Estimates for ideal, clean interfaces

Fm-3m NiSi2(110) on P-4m2 InGaSb2(100) [zincblende (110)] was studied in surrogate r²SCAN+rVV10 (remark: this method failed a lab check: work of separation), where its work of separation equals 1.04 J m⁻². tetragonal dihafnium silicide (001) on a tetragonal rubidium azide (001) substrate was studied in surrogate r²SCAN+rVV10 (remark: this method failed a lab check: work of separation), where its work of separation equals 3.45 J m⁻². Cmcm ScGe(111) on Pm-3m ErMg(100) was studied in surrogate r²SCAN+rVV10, where its work of separation equals 2.21 J m⁻². Fm-3m Pd(100) on Pnma Sr2Sn(100) was studied in surrogate r²SCAN+rVV10 (remark: this method failed a lab check: work of separation), where its work of separation equals 2.31 J m⁻².